{"compound": "TiSnAl4", "space_group": "#47", "method": "ML-r²SCAN", "perceptual lightness L*": 84.2}
{"compound": "Na3Mo3P2C4S21", "space_group": "#19", "method": "ML-r²SCAN+rVV10 and HSE06", "maximum longitudinal piezoelectric stress coefficient [C/m²]": 0.05}
{"compound": "KGa2Ge2Pd6Pt4", "space_group": "#148", "method": "ML-r²SCAN", "reflectivity at 650 nm [%]": 55.6}
{"compound": "Ba8Si4Ge16Mo3Pt9", "space_group": "#42", "method": "ML-r²SCAN", "interband imaginary permittivity ε″ at 0.5 eV": 39.0}
{"compound": "Au3Ga2Al", "space_group": "#59", "method": "ML-r²SCAN", "estimated E_gap with SO coupling [eV]": 0.00}
{"compound": "Ba7Ru(BO3)6", "space_group": "R-3", "method": "ML-r²SCAN", "effective hole mass along the crystallographic c axis [mₑ]": 14.8}
{"compound": "orthorhombic AgGaS2", "system": "Mg-on-Ga substitution (Mg_{Ga})", "method": "ML-r²SCAN with HSE06 band edges", "remark": "further charges may be stable", "(-/0) acceptor level below the conduction band [eV]": 2.22}
{"compound": "LaTaTeSe2", "space_group": "#166", "method": "ML-r²SCAN+rVV10", "real part of the dielectric constant at a wavelength of 633 nm": 6.0}
{"compound": "Ca5V3O13", "space_group": "P-1", "method": "ML-r²SCAN+U", "Weiss constant θ [K]": -7}
{"compound": "YMgCuZn2", "space_group": "#44", "method": "ML-r²SCAN", "hyperbolic bandwidth [eV]": 0.000}
{"compound": "CaTe6Ga", "space_group": "#25", "method": "ML-r²SCAN", "figure of merit ρλ along the optimal transport axis [×10⁻¹⁶ Ω m²]": 13.8}
{"compound": "Tl2BiF5", "space_group": "#63", "method": "ML-r²SCAN+rVV10", "E_coh [eV per atom]": 3.71}
{"compound": "ScCu", "space_group": "#221", "method": "ML-r²SCAN", "bulk modulus of elasticity [GPa]": 98}
{"compound": "BaCoSn", "space_group": "#129", "method": "ML-r²SCAN", "interband imaginary permittivity ε″ at 2 eV": 11.1}
{"compound": "Ca2IrB10", "space_group": "Pbam", "method": "ML-r²SCAN", "12 component of the elastic stiffness tensor in Voigt notation [GPa]": 122}
{"compound": "SrBiO2Cl", "space_group": "#63", "method": "ML-r²SCAN shifted to the HSE06 gap+SOC", "index of refraction along c at a wavelength of 589 nm": 2.11}
{"compound": "SrCa3Ag4", "space_group": "#123", "method": "ML-r²SCAN", "solar absorptance of an opaque sample [%]": 31.7}
{"compound": "Zn3Au4", "space_group": "#148", "method": "ML-r²SCAN", "solar absorptance of an opaque sample [%]": 18.6}
{"compound": "CuBe3O4", "space_group": "#121", "method": "ML-r²SCAN+U shifted to the HSE06 gap", "long-wavelength birefringence": 0.066}
{"compound": "Ti5NbN6", "space_group": "#12", "method": "ML-r²SCAN", "reflectivity at 450 nm [%]": 47.0}
{"compound": "SnNiO4", "space_group": "#109", "method": "ML-r²SCAN", "absolute DOS spin polarization at EF [%]": 96.1}
{"compound": "MgCdS2", "space_group": "#160", "system": "(11-20) surface plane", "method": "ML-r²SCAN", "estimated forbidden gap width at the crystal surface [eV]": 2.44}
{"compound": "Au5SnP", "space_group": "F-43m", "method": "ML-r²SCAN", "reflectivity at 550 nm [%]": 55.7}
{"compound": "NiSnF6", "space_group": "Cm", "method": "ML-r²SCAN+U", "energy difference from the first conduction band to the next with the same spin [eV]": 1.07}
{"compound": "Tb2Cu(SeO4)2(OH)4", "space_group": "P21/c", "method": "ML-r²SCAN", "zone-center wavenumber νLO of the highest longitudinal mode [cm^-1]": 3649}
{"compound": "Zr6RuTe2", "space_group": "#189", "method": "ML-r²SCAN", "figure of merit ρλ along the optimal transport axis [×10⁻¹⁶ Ω m²]": 7.8}
{"compound": "Cs2InAsS4", "space_group": "Pmn21", "method": "ML-r²SCAN+rVV10", "ΔE to next CB [eV]": 0.03}
{"compound": "YAu4Ge2Al", "space_group": "#164", "method": "ML-r²SCAN", "perceptual lightness L*": 82.0}
{"compound": "Pm-3n W(110) on Fm-3m PrN(100)", "method": "ML-r²SCAN+rVV10", "shortest nearest-neighbour distance across the interface [Å]": 1.96}
{"compound": "ScZrFeGa", "space_group": "F-43m", "method": "ML-r²SCAN", "volume [Å³ per atom]": 17.5}
{"compound": "CaCoF5", "space_group": "#19", "method": "ML-r²SCAN+U", "volume [Å³ per atom]": 13.4}
{"compound": "Mg5Zr5Ga2Ag2Ru", "space_group": "#8", "method": "ML-r²SCAN", "perceptual lightness L*": 78.9}